These calculated values have been blurred a little, so none is exact.

Density functional theory with approximate HSE06 with spin–orbit coupling puts the valence band lineup (Al0.4375Ga0.5625As measured from Al0.25Ga0.75As) for Al0.4375Ga0.5625As/Al0.25Ga0.75As on GaAs(001) at 0.00 eV.
The segregation energy E_seg from the bulk obtained with approximate r2SCAN (VASP, relaxed) for Ga for Si in plane 1 (site 1, with 2 Ti, 2 Ge and 1 Si as neighbours) at a contact of amorphous Ti0.50(Si,Ge)0.50 on Si0.5Ge0.5, sample 10 is -0.73 eV.
The value we adopt for the approximate r²SCAN transition level ε(+1/0) measured from the VBM of a complex of a substitutional bismuth atom and a substitutional carbon atom in diamond-cubic Ge is 0.36 eV.
For a system consisting of the GaAs/AlP0.6875Sb0.3125 heterojunction, strained to GaAs (110), the approximate HSE06 with spin–orbit coupling conduction band lineup (AlP0.6875Sb0.3125 measured from GaAs) is about -0.3 eV.
The approximate HSE functional places the metastable transition level ε(+2/+1) measured down from the CBM for an oxygen divacancy in zircon (ZrSiO4) at about 3.22 eV.
According to approximate r²SCAN, the unrelaxed interfacial separation energy per unit area for a largely disordered BeZr/a-ZrO2 gate stack, with 4.5 O/nm² at the interface (remark: a learned potential made the glass) equals 3.46 J/m^2.
The pair binding energy (energy cost of separating the pair) for Fermi level at the conduction band minimum obtained with approximate HSE for a complex of sulfur incorporated on the nitrogen sublattice and silicon incorporated on the boron sublattice in BN (F-43m, #216) is about 0.02 eV.
Note that the approximate r2SCAN (VASP, relaxed) shift in the Schottky barrier for electrons for the antimony dopant replacing silicon at site 1 of atomic plane 1 (coordinated by 4 Si) at the interface between silicon and amorphous Pt0.50Si0.50, sample 1 is -0.26 eV.
This section concerns the Na interstitial at the interface between Si0.75Ge0.25 and the Si(001) substrate (1.69 x 10^14 cm^-2) (remark: the alloy is an ordered stand-in), whose E_seg (relative to bulk Si0.75Ge0.25) in approximate r²SCAN is 0.04 eV.
According to approximate r²SCAN, the lowest energy found at a separation of 3.61 Å relative to the nearest-neighbor pair (charge state +1) for a complex of arsenic incorporated on the silicon sublattice and a vacant carbon site in 4H-SiC equals about 1.81 eV.
The approximate r2SCAN+rVV10 with HSE06 band edges value of the valence band lineup (MoSi2N4 measured from HfS2) for a vertical HfS2/MoSi2N4 heterostructure of monolayers (remark: this method failed a lab check: barrier for holes) is about 1.38 eV.
Modelling diffusion of silicon-site boron via silicon vacancies in 4H-SiC (neutral, unpaired electrons: 1) with approximate r²SCAN, one finds that the Em (3D, upper bound) is 6.8 eV.
Approximate r²SCAN puts the E_seg (relative to bulk In0.5Ga0.5As) for a substitutional Al impurity (Ga or In site) at the In0.5Ga0.5As/InP(001) interface (1.43 x 10^14 cm^-2) at -0.20 eV.
For the segregation energy relative to bulk silicon for F_i at the Ge/Si(001) heterointerface (1.69 x 10^14 cm^-2), the approximate HSE value is -0.1 eV.
